Values estimated by a neural network for known or invented materials:

crystal, theory, remark, work of separation [J/m²]
Im-3m Li(110) on P63/mmc BN(0001), ML-r2SCAN+rVV10, this method failed a lab check, 0.22
trigonal CaMg2N2 (10-11) with a t-HfO2 (001) overlayer, ML-r2SCAN+rVV10, this method failed a lab check, 1.12
orthorhombic HfSi (001) with a hexagonal TiSe (10-10) overlayer, ML-r2SCAN+rVV10, this method failed a lab check, 1.66
rhombohedral ScBO3 (10-11) with an orthorhombic BaSiN2 (010) overlayer, ML-r2SCAN+rVV10, this method failed a lab check, 0.80
tetragonal BaWO4 (101) with a body-centered cubic Ta (100) overlayer, ML-r2SCAN+rVV10, this method failed a lab check, 1.01
cubic TmMg (100) with a cubic TaC (100) overlayer, ML-r2SCAN+rVV10, this method failed a lab check, 2.79
tetragonal ZnF2 (100) with a hexagonal MoSe2 (0001) overlayer, ML-r2SCAN+rVV10, this method failed a lab check, 0.26
TiO2 (101) [I4_1/amd] with a cubic K2Se (111) overlayer, ML-r2SCAN+rVV10, this method failed a lab check, 0.42
monoclinic LaTaO4 (100) with a body-centered cubic Ta (100) overlayer, ML-r2SCAN+rVV10, this method failed a lab check, 1.79
Fm-3m TiN(100) on Fm-3m Li2Se(111), ML-r2SCAN+rVV10, this method failed a lab check, 0.56
P6/mmm ThIr5(10-10) on P63/mmc BN(0001), ML-r2SCAN+rVV10, this method failed a lab check, 0.60
Pnnm CuSe2(010) on I-42d CuInS2(110), ML-r2SCAN+rVV10, this method failed a lab check, 0.51
hexagonal Zn (0001) with a body-centered cubic Li (111) overlayer, ML-r2SCAN+rVV10, this method failed a lab check, 1.60
orthorhombic K2SO4 (001) with a B3 BeTe (100) overlayer, ML-r2SCAN+rVV10, this method failed a lab check, 0.67
"tetragonal HgCdTe2 (100) [zincblende (110)] with a tetragonal CuAl2 (101) overlayer, fit 2", ML-r2SCAN+rVV10, this method failed a lab check, 0.91
tetragonal ZnF2 (110) with a hexagonal LaGa2 (0001) overlayer, ML-r2SCAN+rVV10, this method failed a lab check, 1.98
tetragonal Ba2ZrO4 (001) with a tetragonal CdZnTe2 (001) [zincblende (100)] overlayer, ML-r2SCAN+rVV10, this method failed a lab check, 0.81
orthorhombic SrCaSi (001) with a cubic LuMg (111) overlayer, ML-r2SCAN+rVV10, this method failed a lab check, 1.57
cubic CdTe (100) with a rhombohedral Bi4Se3 (0001) overlayer, ML-r2SCAN+rVV10, this method failed a lab check, 0.31
Fd-3m LaRu2(111) on R-3m Bi2Te3(0001), ML-r2SCAN+rVV10, this method failed a lab check, 1.76
scheelite-type SrZnF4 (001) with a marcasite-type NiSb2 (101) overlayer, ML-r2SCAN+rVV10, this method failed a lab check, 0.34
zircon-type ZrSiO4 (110) with a TiO2 (101) [I4_1/amd] overlayer, ML-r2SCAN+rVV10, this method failed a lab check, 1.19
Pm-3m HoTl(111) on Pnma Cr3C(010), ML-r2SCAN+rVV10, this method failed a lab check, 3.59
half-Heusler YNiSb (110) with a B2 HoHg (111) overlayer, ML-r2SCAN+rVV10, this method failed a lab check, 2.12
zircon-type HfSiO4 (110) with a hexagonal MgTe (10-10) overlayer, ML-r2SCAN+rVV10, this method failed a lab check, 0.56
rhombohedral Sb2Te2Se (0001) with a t-HfO2 (101) overlayer, ML-r2SCAN+rVV10, this method failed a lab check, 0.36
pyrochlore Gd2Ti2O7 (110) with a tetragonal ZnSiAs2 (100) overlayer, ML-r2SCAN+rVV10, this method failed a lab check, 0.63
cubic InP (100) with a hexagonal Hf5Si3 (0001) overlayer, ML-r2SCAN+rVV10, this method failed a lab check, 3.12
tetragonal BaSrTi2O6 (110) [perovskite (100)] with a rhombohedral Al2O3 (0001) overlayer, ML-r2SCAN+rVV10, this method failed a lab check, 2.22
"R-3m KErS2(10-14) on Fd-3m Ge(110), fit 2", ML-r2SCAN+rVV10, this method failed a lab check, 0.56
Pm-3m HoMg(100) on Fm-3m TaN(100), ML-r2SCAN+rVV10, this method failed a lab check, 2.59
orthorhombic BeSiN2 (100) with a cubic ZnSe (110) overlayer, ML-r2SCAN+rVV10, this method failed a lab check, 0.94